Rough figures, taken from calculations and perturbed at random

compound; symmetry; system; theory; remark; result
polar orthorhombic HfO2; -; Cu(i) with charge +2, unpaired electrons: 1; approximate r2SCAN; -; migration enthalpy (along [0 0 1]) 1.53 eV
ZrO2; -; Ar in interstitial configuration, q = 0, monoclinic; approximate HSE06; -; migration enthalpy (within the (1 0 0) plane) 2.14 eV
AlN; P63mc; C on the N site paired with a N vacancy [0], wurtzite; approximate r2SCAN; -; activation energy for migration (within the (0 0 1) plane) 5.11 eV
zinc-blende GaAs; -; interstitially diffusing Zr in charge state +2, unpaired electrons: 2; approximate HSE06; "The search reached its limit of time before it had tried every likely hop, so a lower path is likelier than usual; If the spin changes on the way, to 0 unpaired electrons, the barrier in r2SCAN could be as low as 1.20 eV; If the spin changes on the way, to 0 unpaired electrons, the barrier in HSE06 could be as low as 1.32 eV"; migration barrier (in all three dimensions) 2.3 eV